Estimated by a model fitted to DFT

ML-r²SCAN+rVV10 gives P63/mmc Ru(10-11) on Fm-3m LaH2(110) a W_sep of 2.4 J/m2.
ML-r²SCAN+rVV10 predicts that TiAl(101) on MoSi2(101) (remark: this method has passed no lab check, and failed one on pairs that react) has a W_sep of 3.5 J/m2.
ML-r²SCAN+rVV10 predicts that CuAl2(110) grown on ScAl3(110) has a W_sep of 2.7 J/m2.
ML-r²SCAN+rVV10 gives Ba2BiSbO6(11-20) grown on Te(10-10) a W_sep of 0.3 J/m2.
ML-r²SCAN+rVV10 gives Ni2B(101) grown on BiInO3(110) (remark: this method failed a lab check: work of separation) a W_sep of 1.3 J/m2.
ML-r²SCAN+rVV10 predicts that RuAl(100) grown on Sr2NI(0001) (remark: this method failed a lab check: work of separation) has a W_sep of 0.9 J/m2.
ML-r²SCAN+rVV10 predicts that LaGa2(10-12) grown on BaSnO3(110) (remark: this method failed a lab check: work of separation) has a W_sep of 2.3 J/m2.
ML-r²SCAN+rVV10 predicts that Ba2PbO4(001) grown on Ag2SO4(001) has a W_sep of 0.8 J/m2.
ML-r²SCAN+rVV10 gives Cr3Si(100) grown on hexagonal YSi2(10-10) a W_sep of 3.5 J/m2.
ML-r²SCAN+rVV10 gives Ta2C(01-11) grown on LaSF(001) (remark: this method failed a lab check: work of separation) a W_sep of 1.4 J/m2.
ML-r²SCAN+rVV10 predicts that IrO2(100) grown on SiGe(110) (remark: this method failed a lab check: work of separation) has a W_sep of 3 J/m2.
ML-r²SCAN+rVV10 predicts that Pt(100) grown on RbSmSe2(10-11) (remark: this method failed a lab check: work of separation) has a W_sep of 1.3 J/m2.
ML-r²SCAN+rVV10 gives Re(0001) on ReB2(10−10) (remark: this method has passed no lab check, and failed one on pairs that react) a W_sep of 5.2 J/m2.
ML-r²SCAN+rVV10 gives IrO2(100) grown on HoNiSb(110) (remark: this method failed a lab check: work of separation) a W_sep of 3.4 J/m2.
ML-r²SCAN+rVV10 gives ThTe(110) grown on Cu3NbSe4(110) (remark: this method failed a lab check: work of separation) a W_sep of 1.2 J/m2.
ML-r²SCAN+rVV10 predicts that TaSe3(001) grown on BaGeF6(01-12) (remark: this method failed a lab check: work of separation) has a W_sep of 0.3 J/m2.
ML-r²SCAN+rVV10 predicts that P4/nmm ZrSiS(001) on Cc Cu2SiS3(010) (remark: this method failed a lab check: work of separation) has a W_sep of 0.5 J/m2.
ML-r²SCAN+rVV10 predicts that Fd-3m MgRh2O4(110) on Fm-3m SnF3(110) has a W_sep of 2.5 J/m2.
ML-r²SCAN+rVV10 gives CoAl(110) on Sn-ended CaSnO3(010) (remark: this method failed a lab check: a work of adhesion's change between two substrates) a W_sep of 2.1 J/m2.
ML-r²SCAN+rVV10 gives Rb2PtC2(10-10) grown on Na4OI2(001) a W_sep of 0.1 J/m2.
ML-r²SCAN+rVV10 gives YGe3(010) grown on ZrNi3(10-10) a W_sep of 3.4 J/m2.
ML-r²SCAN+rVV10 predicts that Mg(0001) on MgF2(101) (rutile structure) (remark: this method failed a lab check: a work of adhesion's change between two substrates) has a W_sep of 0.5 J/m2.
ML-r²SCAN+rVV10 gives NaMgF3(010) grown on BaSnF6(10-10) a W_sep of 0.6 J/m2.
ML-r²SCAN+rVV10 predicts that Ni3Se2(10-11) grown on CdAs2(110) (remark: this method failed a lab check: work of separation) has a W_sep of 0.7 J/m2.
ML-r²SCAN+rVV10 predicts that Pm(0001) grown on TiB2(0001) has a W_sep of 3.9 J/m2.
ML-r²SCAN+rVV10 gives Ti(10-11) grown on Ni3Se2(10-11) a W_sep of 3.5 J/m2.
ML-r²SCAN+rVV10 predicts that CoGe2(111) grown on Hf2S(0001) has a W_sep of 3.8 J/m2.
ML-r²SCAN+rVV10 predicts that ScSb(100) grown on hexagonal NbN(10-10) has a W_sep of 1.3 J/m2.
ML-r²SCAN+rVV10 gives I41/amd Sn(110) on Amm2 La4O4Se3(100) (remark: this method failed a lab check: work of separation) a W_sep of 0.6 J/m2.
ML-r²SCAN+rVV10 gives Fm-3m LaS(100) on Pm-3m KZnF3(110) (remark: this method failed a lab check: work of separation) a W_sep of 1.1 J/m2.
ML-r²SCAN+rVV10 predicts that Ti2GaC(0001) grown on ZnAs2(100) (remark: this method failed a lab check: work of separation) has a W_sep of 2.5 J/m2.
ML-r²SCAN+rVV10 predicts that Pmmn Cu3Sn(100) on P6/mmm YGa2(0001) has a W_sep of 2.5 J/m2.